Estimates from a network trained on simulations for materials that may not exist (not calculations):

Zr3Pb gate electrode on SiO2 by ML-r²SCAN (remark: a learned potential made the glass) => W_sep (unrelaxed) 0.99 J m⁻²
Ga gate electrode on HfSiO4 by ML-r²SCAN (remark: a learned potential made the glass) => W_sep (unrelaxed) 0.41 J m⁻²
PtW gate electrode on ZrO2, with 7 O/nm² at the interface by ML-r²SCAN (remark: a learned potential made the glass) => W_sep (unrelaxed) 2.67 J m⁻²
Nb3Mg gate electrode on Al2O3 by ML-r²SCAN (remark: a learned potential made the glass) => W_sep (unrelaxed) 1.95 J m⁻²
crystalline PdRu gate electrode on HfO2 by ML-r²SCAN (remark: a learned potential made the glass) => W_sep (unrelaxed) 1.39 J m⁻²
BaIr gate electrode on ZrO2 by ML-r²SCAN (remark: a learned potential made the glass) => W_sep (unrelaxed) 2.28 J m⁻²
Au3Sn on amorphous SiO2 by ML-r²SCAN (remark: a learned potential made the glass) => W_sep (unrelaxed) 0.06 J m⁻²
largely disordered CaNb on amorphous ZrO2 by ML-r²SCAN (remark: a learned potential made the glass) => W_sep (unrelaxed) 4.07 J m⁻²
crystalline YIr gate electrode on HfSiO4 by ML-r²SCAN (remark: a learned potential made the glass) => W_sep (unrelaxed) 2.79 J m⁻²
BaGa on amorphous ZrO2 by ML-r²SCAN (remark: a learned potential made the glass) => W_sep (unrelaxed) 2.39 J m⁻²
Pb3Ta on amorphous ZrO2 by ML-r²SCAN (remark: a learned potential made the glass) => W_sep (unrelaxed) 0.37 J m⁻²
Tc3Ag gate electrode on ZrO2 by ML-r²SCAN (remark: a learned potential made the glass) => W_sep (unrelaxed) 1.24 J m⁻²
BeHf gate electrode on ZrO2 by ML-r²SCAN (remark: a learned potential made the glass) => W_sep (unrelaxed) 4.29 J m⁻²
MgZn gate electrode on Al2O3 by ML-r²SCAN (remark: a learned potential made the glass) => W_sep (unrelaxed) 1.59 J m⁻²
crystalline IrW gate electrode on HfSiO4, with 7 O/nm² at the interface by ML-r²SCAN (remark: a learned potential made the glass) => W_sep (unrelaxed) 1.11 J m⁻²
MoOs gate electrode on SiO2 by ML-r²SCAN (remark: a learned potential made the glass) => W_sep (unrelaxed) 1.57 J m⁻²